Estimated by a model fitted to DFT

R-3m Y2C(0001) on Fm-3m BaF2(111) was studied in ML-r2SCAN+rVV10 (remark: this method failed a lab check: work of separation), where its work of separation equals 0.79 J/m².

the TiSi(110)/Sc(0001) interface was studied in ML-r2SCAN+rVV10 (remark: this method has passed no lab check, and failed one on pairs that react), where its work of separation equals 2.91 J/m².

Within ML-r2SCAN+rVV10, hexagonal WC(10-10) covered by orthorhombic Ru2Si(001) is found to have a work of separation of 4.42 J/m².

Within ML-r2SCAN+rVV10, P4/mmm TaRu(110) on I4/m Ta4N5(100) is found to have a work of separation of 4.1 J/m².

Within ML-r2SCAN+rVV10, tetragonal Ca4P2O(001) covered by orthorhombic NiSi(001) (remark: this method failed a lab check: work of separation) is found to have a work of separation of 1.45 J/m².

tetragonal Fe2B(101) covered by TaN(10-11) [P-62m] was studied in ML-r2SCAN+rVV10, where its work of separation equals 3.23 J/m².

cubic TiN(100) covered by cubic Ti3AlC(110) was studied in ML-r2SCAN+rVV10, where its work of separation equals 3.59 J/m².

hexagonal Zn(0001) covered by cubic SrHg(110) was studied in ML-r2SCAN+rVV10, where its work of separation equals 1.41 J/m².

orthorhombic Y3TaO7(010) covered by cubic Ta(100) was studied in ML-r2SCAN+rVV10 (remark: this method failed a lab check: work of separation), where its work of separation equals 1.48 J/m².

Within ML-r2SCAN+rVV10, cubic ZrMo2(111) covered by tetragonal MnPt(110) is found to have a work of separation of 4.43 J/m².

cubic TiN(100) covered by orthorhombic CoGe2(111) was studied in ML-r2SCAN+rVV10, where its work of separation equals 1.23 J/m².

cubic BeS(110) covered by rhombohedral PtCoO2(01-12) was studied in ML-r2SCAN+rVV10 (remark: this method failed a lab check: work of separation), where its work of separation equals 0.82 J/m².

cubic CoSi2(111) covered by cubic TbHg(100) was studied in ML-r2SCAN+rVV10, where its work of separation equals 3.25 J/m².

Im-3m Ir3Ge7(100) on Pnma Fe3C(110) was studied in ML-r2SCAN+rVV10, where its work of separation equals 2.83 J/m².

orthorhombic KO(111) covered by cubic CdTe(111)B was studied in ML-r2SCAN+rVV10, where its work of separation equals 0.65 J/m².

cubic KH(110) covered by orthorhombic Pd3B(010) was studied in ML-r2SCAN+rVV10 (remark: this method failed a lab check: work of separation), where its work of separation equals 1.47 J/m².

rhombohedral Cr2O3(01-12) covered by monoclinic NbSb2(20-1) was studied in ML-r2SCAN+rVV10 (remark: this method failed a lab check: work of separation), where its work of separation equals 1.09 J/m².

Within ML-r2SCAN+rVV10, monoclinic CuAl(10-1) covered by rhombohedral PdCoO2(0001) is found to have a work of separation of 4.88 J/m².

TaN(10-11) [P-62m] covered by cubic HoS(100) was studied in ML-r2SCAN+rVV10, where its work of separation equals 1.94 J/m².

monoclinic YTaO4(001) covered by cubic PdCu3(110) was studied in ML-r2SCAN+rVV10 (remark: this method failed a lab check: work of separation), where its work of separation equals 1.16 J/m².

cubic LiI(100) covered by tetragonal TiAl(110) was studied in ML-r2SCAN+rVV10 (remark: this method failed a lab check: work of separation), where its work of separation equals 0.39 J/m².

Within ML-r2SCAN+rVV10, monoclinic TaSb2(10-1) covered by cubic Li(110) is found to have a work of separation of 1.83 J/m².

cubic ZnTe(110) covered by cubic ScNiSb(110) was studied in ML-r2SCAN+rVV10, where its work of separation equals 1.7 J/m².

cubic HfN(100) covered by hexagonal Ta2AlC(0001) was studied in ML-r2SCAN+rVV10, where its work of separation equals 3.13 J/m².